Neural-network predictions for real and hypothetical materials (not first-principles results):

[ML-DD-RSH-CAM] tetragonal Cu2Mg5S10SnTh (I4/m), copper vacancy (V_Cu) (remark: further charges may be stable): (0/-1) defect level above the top of the valence band = 0.13 eV
[ML-r2SCAN with HSE06 band edges] orthorhombic LiMnPaS4 (Imma), protactinium-on-sulfur antisite (Pa_S) (remark: further charges may be stable): (0/-1) defect level above the top of the valence band = 1.82 eV
[ML-hybrid DFT (HSE06)] orthorhombic O12P2WZr2, zirconium-site yttrium (Y_Zr) (remark: further charges may be stable): (0/-1) defect level above the top of the valence band = 0.83 eV
[ML-hybrid DFT (HSE06)] monoclinic As4Ba3Si2 (C2/c), arsenic-site germanium (Ge_As) (remark: further charges may be stable): (0/-1) defect level above the top of the valence band = 0.87 eV
[ML-hybrid DFT (HSE06)] cubic KN2V (Fd-3m), vanadium-site silicon (Si_V) (remark: further charges may be stable): (0/-1) defect level above the top of the valence band = 0.30 eV
[ML-r2SCAN with HSE06 band edges] rhombohedral Hf2N4Ti (R-3m), nitrogen-site carbon (C_N) (remark: further charges may be stable): (0/-1) defect level above the top of the valence band = 0.32 eV
[ML-r2SCAN with HSE06 band edges] tetragonal As2BeSi (I-42d), silicon-site iridium (Ir_Si) (remark: further charges may be stable): (0/-1) defect level above the top of the valence band = 1.00 eV
[ML-hybrid DFT (HSE06)] Be3SiAs2Te2 (Cmm2), Be on Si's site (remark: further charges may be stable): (0/-1) defect level above the top of the valence band = 0.08 eV